Estimated by a model fitted to DFT

crystal  system  method  result
α-Al2O3  As(O) diffusing via V(O) in charge state +1  ML-estimated HSE06  migration barrier 3.07 eV
HfO2  vacancy-mediated Fe_Hf (V_Hf partner) in charge state 0, polar orthorhombic  surrogate r2SCAN  diffusion barrier 2.75 eV